Estimates for ideal, clean interfaces

At the surrogate r2SCAN+rVV10 level, TiSi2 (010) [Fddd] deposited on tetragonal NbP (001) shows an ideal work of separation of 4 J m-2.
At the surrogate r2SCAN+rVV10 level, pyrite-type CuS2 (100) deposited on tetragonal Y2BiO2 (001) shows an ideal work of separation of 3 J m-2.
According to surrogate r2SCAN+rVV10, rhombohedral Bi (01-12) deposited on α-CdP2 (100) (remark: this method failed a lab check: work of separation) has an ideal work of separation of 0.6 J m-2.
At the surrogate r2SCAN+rVV10 level, Im-3m Fe(111) on F-43m InP(111)A (remark: this method failed a lab check: work of separation) shows an ideal work of separation of 2.9 J m-2.
According to surrogate r2SCAN+rVV10, C15 YRh2 (110) deposited on cubic LaPt2 (100) has an ideal work of separation of 3.2 J m-2.
According to surrogate r2SCAN+rVV10, rhombohedral BaTiO3 (11-20) deposited on tetragonal ZnSnAs2 (110) has an ideal work of separation of 1 J m-2.
According to surrogate r2SCAN+rVV10, Cmcm TiSi2(001) on Pnma MoGe2(101) has an ideal work of separation of 2.5 J m-2.
According to surrogate r2SCAN+rVV10, I4/mmm Mn3Ga(001) on Pnma Ni2Si(001) has an ideal work of separation of 3.9 J m-2.
According to surrogate r2SCAN+rVV10, C49 ZrSi2 (021) deposited on cubic TmMg (110) has an ideal work of separation of 2.9 J m-2.
At the surrogate r2SCAN+rVV10 level, α-MoGe2 (100) deposited on hexagonal WN (0001) shows an ideal work of separation of 4.4 J m-2.
At the surrogate r2SCAN+rVV10 level, orthorhombic HfSi2 (010) deposited on cubic Mo3Ge (100) shows an ideal work of separation of 4.8 J m-2.
According to surrogate r2SCAN+rVV10, Cmcm CaAg(001) on P4/nmm BiOBr(001) (remark: this method failed a lab check: work of separation) has an ideal work of separation of 0.7 J m-2.
At the surrogate r2SCAN+rVV10 level, monoclinic Ni5Ge3 (110) deposited on cubic Fe (110) shows an ideal work of separation of 3.5 J m-2.
At the surrogate r2SCAN+rVV10 level, Im-3m Nb(110) on I4/mmm MoSi2(001) shows an ideal work of separation of 4.5 J m-2.
According to surrogate r2SCAN+rVV10, Fm-3m ZrC(100) on P3221 SiO2(01-11) (remark: this method failed a lab check: work of separation) has an ideal work of separation of 1.9 J m-2.
According to surrogate r2SCAN+rVV10, Sc(0001) on MgWO4(−111) (wolframite structure) (remark: this method failed a lab check: a work of adhesion's change between two substrates) has an ideal work of separation of 3.1 J m-2.